Calculated results with some random noise added

We ran approximate HSE06 on F on C's site next to Mg on Si's site in 4H-SiC (P63mc) (remark: at or just beyond a band edge in HSE06) and found that its transition level above valence band (+2/+1) is 0.18 eV.

When the Te-O pair (Te_As–O_As) in zinc-blende GaAs (#216) is calculated with approximate HSE06 (remark: the host may rearrange around O_As–Te_As(0)), the transition level above valence band (+2/0) is 0.23 eV.

We ran approximate HSE06 on N on O's site next to interstitial H in hexagonal La2O3 (P-3m1) and found that its transition level above valence band (0/-2) is 4.15 eV.

When the C-Al pair (C_N–Al_Si) in beta-Si3N4 is calculated with approximate HSE06, the transition level above valence band (-1/-2) is 3.14 eV.

When Sn on In's site next to a vacancy of In in InGaZnO4 (P2/m) (an ordered alloy) is calculated with approximate HSE06 (remark: the host may rearrange around Sn_In–v_In(+1)), the transition level above valence band (+1/-1) is 0.64 eV.

When the Ta-Si pair (Ta_Hf–Si_Hf) in HfZrO4 (#7) (alloy in an ordered configuration) is calculated with approximate HSE06, the transition level above valence band (+1/-1) is 4.51 eV.

When the H-C pair (H_i–C_Al) in alpha-Al2O3 (#167) is calculated with approximate HSE06 (remark: C_Al–H_i(-2) has rearranged away from the named sites; the host may rearrange around C_Al–H_i(-3)), the transition level above valence band (-2/-3) is 6.52 eV.

When the vacancy-Nb pair (V_O–Nb_Zr) in baddeleyite (ZrO2) is calculated with approximate HSE06, the transition level above valence band (0/-1) is 4.92 eV.

We ran approximate HSE06 on N on O's site next to Sr on Hf's site in HfO2 (Pca21) (remark: the host may rearrange around N_O–Sr_Hf(+3)) and found that its transition level above valence band (+3/+2) is 1.62 eV.

When the Na-N pair (Na_Zn–N_O) in wurtzite ZnO is calculated with approximate HSE06 (remark: at or just beyond a band edge in HSE06), the transition level above valence band (-1/-2) is 2.48 eV.

When the S-As pair (S_O–As_Si) in quartz (SiO2) (#154) is calculated with approximate HSE06, the transition level above valence band (0/-1) is 4.19 eV.

We ran approximate HSE06 on the H-Fe pair (H_i–Fe_Ga) in β-Ga2O3 (#12) and found that its transition level above valence band (+2/+1) is 0.63 eV.